Properties predicted by machine learning.

Q: What does ML-r²SCAN+rVV10 give for cubic CuI (110) on a rhombohedral NaInSe₂ (10-14) substrate (remark: this method failed a lab check)?
A: The work of separation is 0.35 J/m².

Task: estimate the ML-HSE result for C₂₀H₁₂SrP₂O₄ [#14].
Answer: predicted band gap 4.05 eV

Q: What does ML-r²SCAN give for the (211) surface of Ni₃Ge₇ [#229]?
A: The work function is 4.52 eV.

Q: What does ML-r²SCAN give for a-Zr₅₃Co₃₀Mo₁₁Nb₆ (remark: a learned potential made the glass; the modulus is about 15% above a fully relaxed glass's)?
A: The Young's modulus is 85 GPa.

Q: What does ML-r²SCAN+rVV10 give for the (01-2) surface of Si₇Ge₂As₇Se₁₂ [#1] (from the bulk band edges)?
A: The ionization potential is 5.29 eV.

Q: What does ML-HSE give for LuSeS [#186]?
A: The predicted band gap is 0.36 eV.

Q: What does ML-r²SCAN+rVV10 give for Ba(AsF₆)₂ [#164]?
A: The hole mass is 12.7 m_e.

Q: What does ML-r²SCAN give for Ti10Si3As3 [P-62m]?
A: The formation energy is -0.88 eV per atom.

Q: What does ML-r²SCAN give for Tb2Hf3Al15Ni14 [Imm2]?
A: The resistivity at 300 K is 38.2 μΩ cm.

Task: estimate the ML-r²SCAN+rVV10 result for C₁₂H₁₆F₂N₂O [#2].
Answer: hole mass 11.1 m_e

Task: estimate the ML-r²SCAN+rVV10 result for Ge₁₁H₁₂C₁₁N₄ [#1].
Answer: hole mass 1.92 m_e

Task: estimate the ML-r²SCAN+rVV10 result for hexagonal Sc₅Si₃ (0001) on an orthorhombic TiP₂S₆ (100) substrate (remark: this method failed a lab check).
Answer: work of separation 2.68 J/m²